Machine-learning estimates (not calculations):

With ML-r²SCAN, we obtain for Al as a dilute alloying solute in Ir in Fm-3m a heat of solution from its element of -1.7 eV.
Calculations on Zr as a dilute alloying solute in body-centered cubic Ni with ML-r²SCAN yield a heat of solution from its element of -0.7 eV.
With ML-r²SCAN, we obtain for Cu as a dilute alloying solute in Au in Fm-3m a heat of solution from its element of 0.0 eV.
With ML-r²SCAN, we obtain for Te as a dilute alloying solute in bcc In a heat of solution from its element of 0.1 eV.